Estimated by a model fitted to DFT

3C-SiC, first-neighbour pair formed by Ge occupying one Si site and Ti on the Si sublattice / ML-predicted HSE06 / binding energy with pair and constituents neutral: -0.06 eV
monoclinic HfO2, complex of As on the Hf site and substitutional Mg on the Hf sublattice / ML-predicted HSE06 (remark: shallow levels aren't counted) / -3/-5 level relative to the VBM: 5.28 eV
wurtzite GaN [P63mc], vacancy of N next to a vacancy of N / surrogate HSE06 / charge-neutral pair binding energy: 1.07 eV
bulk 2H-MoS2, Ba atom at an interstitial site [+2] / ML-estimated r2SCAN / activation energy for migration: 1.46 eV